crystal, functional, remark, result
GaAs1−xSbx (x = 0.6875)/InxGa1−xAs (x = 0.75) on a (001) GaSb substrate, ML-HSE06 + spin-orbit coupling, this method failed a lab check, ΔEv (GaAs0.3125Sb0.6875 relative to In0.75Ga0.25As) 0.42 eV
ZnxCd1−xSe (x = 0.4375)/In0.4375Al0.5Ga0.0625As on a (001) InAs substrate, ML-HSE06 + spin-orbit coupling, this method failed a lab check, ΔEv (Zn0.4375Cd0.5625Se relative to In0.4375Al0.5Ga0.0625As) -0.61 eV